Machine-learning estimates, not calculations

- Ta(110) on CaMoO4(112) (scheelite structure): ML-r2SCAN+rVV10 (remark: this method failed a lab check: a work of adhesion's change between two substrates) work of separation 2.1 J/m²
- Nb3Se4(10-10) [P6_3/m] on top of Mo5Si3(101) [I4/mcm]: ML-r2SCAN+rVV10 work of separation 2.4 J/m²
- Si2N2O(010) [Cmc2_1] on top of SiO2(101) [P4_12_12]: ML-r2SCAN+rVV10 work of separation 2.8 J/m²
- ZrSi(010) [Cmcm] on top of Bi2SiO5(100) [Cmc2_1]: ML-r2SCAN+rVV10 (remark: this method failed a lab check: work of separation) work of separation 2.4 J/m²
- Fm-3m NdTe(100) on Pm-3m MgAu(110): ML-r2SCAN+rVV10 work of separation 1 J/m²
- TaC(100) [Fm-3m] on top of NbTe4(100) [P4/mcc]: ML-r2SCAN+rVV10 work of separation 0.8 J/m²
- Rb2Se(111) [Fm-3m] on top of Bi2Se3(0001) [R-3m]: ML-r2SCAN+rVV10 work of separation 0.2 J/m²
- Na(110) on NaTaO3(010) (orthorhombic perovskite structure): ML-r2SCAN+rVV10 (remark: this method failed a lab check: a work of adhesion's change between two substrates) work of separation 0.7 J/m²
- P-3m1 Ni2In3(01-11) on Fddd BaAu2P4(001): ML-r2SCAN+rVV10 (remark: this method failed a lab check: work of separation) work of separation 1.6 J/m²
- Hf5Te4(110) [I4/m] on top of Pd2B(101) [Pnnm]: ML-r2SCAN+rVV10 work of separation 1.9 J/m²
- LaRu2(100) [Fd-3m] on top of ZrTe3(001) [P2_1/m]: ML-r2SCAN+rVV10 work of separation 1.8 J/m²
- Pt2Si3(0001) [P6_3/mmc] on top of AlAs(110) [F-43m]: ML-r2SCAN+rVV10 (remark: this method failed a lab check: work of separation) work of separation 1.3 J/m²
- Fe(100) [Im-3m] on top of LaTe(100) [Fm-3m]: ML-r2SCAN+rVV10 work of separation 1.5 J/m²
- Y(0001) on Ta2O5(100) (B-type pentoxide type): ML-r2SCAN+rVV10 (remark: this method failed a lab check: a work of adhesion's change between two substrates) work of separation 2.4 J/m²
- NbN(100) [Fm-3m] on top of ThRh3(100) [Pm-3m]: ML-r2SCAN+rVV10 work of separation 3.7 J/m²
- Ag3Sn(001) [Pmmn] on top of Os(10-11) [P6_3/mmc]: ML-r2SCAN+rVV10 work of separation 3.5 J/m²
- Pm-3m Ti3InN(100) on Fm-3m InTe(110): ML-r2SCAN+rVV10 work of separation 1.9 J/m²
- P63/mmc Li3As(10-10) on P63mc BeO(10-10): ML-r2SCAN+rVV10 work of separation 0.7 J/m²
- Pt2Si(112) [I4/mmm] on top of PbBrF(001) [P4/nmm]: ML-r2SCAN+rVV10 (remark: this method failed a lab check: work of separation) work of separation 0.4 J/m²
- Ru(0001) on Al-ended Ti3AlC2(0001) (312 MAX type): ML-r2SCAN+rVV10 (remark: this method has passed no lab check, and failed one on pairs that react) work of separation 4.5 J/m²
- Hf2S(0001) [P6_3/mmc] on top of Y3Ge5(010) [Fdd2]: ML-r2SCAN+rVV10 work of separation 2.8 J/m²
- Ti2GaN(0001) [P6_3/mmc] on top of RbDyS2(10-14) [R-3m]: ML-r2SCAN+rVV10 (remark: this method failed a lab check: work of separation) work of separation 2 J/m²
- Rh(111) on YTaO4(−111) (M′-fergusonite type): ML-r2SCAN+rVV10 (remark: this method failed a lab check: a work of adhesion's change between two substrates) work of separation 1.2 J/m²
- Pm-3m YbHg(111) on Fm-3m TiN(100): ML-r2SCAN+rVV10 work of separation 1.4 J/m²